Machine-learning estimates, not calculations

estimated HSE06 gives the nearest-neighbour configuration of a single Zr atom replacing Zn and Si on the O sublattice in wurtzite ZnO (remark: shallow levels aren't counted) a +4/+2 level below the conduction band minimum of 2.3 eV.
estimated HSE06 gives a complex of an In_Ga substitution and interstitial F in monoclinic Ga2O3 (remark: shallow levels aren't counted) a transition level below conduction band (+1/0) of 3.7 eV.
ML-estimated HSE06 gives Bi on Ge's site next to a vacancy of Ge in zinc-blende SiGe (an ordered alloy) (remark: shallow levels aren't counted) a CBM-referenced depth of ε(+1/0) of 0.89 eV.
surrogate HSE06 gives a Zr_Ti substitution paired with a H interstitial in rutile TiO2 (remark: shallow levels aren't counted) a CBM-referenced depth of ε(+1/0) of 0.22 eV.
ML-estimated HSE06 predicts that an Al atom occupying a C site next to substitutional O on the C sublattice in 4H-SiC (space group P63mc) (remark: shallow levels aren't counted) has a charge transition level (+1/0) below the conduction band minimum of 0.71 eV.
ML-HSE06 predicts that the Ba_Zr-C_i complex in Hf0.5Zr0.5O2 in hafnia's polar orthorhombic form, with Hf and Zr in alternate (001) planes (remark: shallow levels aren't counted) has a distance of the +2/-2 level below the conduction band of 2.19 eV.
ML-estimated HSE06 predicts that the first-neighbour pair formed by Sn occupying one Si site and Re substituting for Si in α-quartz SiO2 (remark: shallow levels aren't counted) has a ε(0/-1) measured down from the conduction band edge of 2.05 eV.
ML-predicted HSE06 predicts that a nearest-neighbor pair of a N atom at an interstitial site and Pt on the Si site in Si-I (remark: shallow levels aren't counted) has a depth of the 0/-1 level below the CBM of 0.45 eV.
ML-predicted HSE06 predicts that In on Cu's site next to N on O's site in cuprite (Cu2O) (remark: shallow levels aren't counted) has a charge transition level (0/-1) below the conduction band minimum of 0.04 eV.
ML-predicted HSE06 predicts that the Mg_Al substitutional defect in the first coordination shell of the Sr-on-Al substitution in wurtzite AlN (space group P63mc) (remark: shallow levels aren't counted) has a depth of the +1/0 level below the CBM of 5.02 eV.
ML-predicted HSE06 predicts that one Ba atom in place of a host Zr atom and Al at a site normally held by Zr on neighbouring sites in monoclinic ZrO2 (remark: shallow levels aren't counted) has a charge transition level (0/-1) below the conduction band minimum of 4.3 eV.
ML-estimated HSE06 predicts that the Fe_i-Fe_i complex in zinc-blende BN (remark: shallow levels aren't counted) has a +1/0 thermodynamic level below the CBM of 1.71 eV.